Compound	Space group	Method	Predicted band gap [eV]
K2Rb2CaMo3O12	Pm	ML-HSE06	5.83
Gd8Cr7O24	P-1	ML-HSE06	1.35